Values estimated by a neural network for materials that may not exist (not calculations)

CHf3 [Pnma]
functional: ML-r2SCAN
smallest intraband plasma frequency: 2.00 eV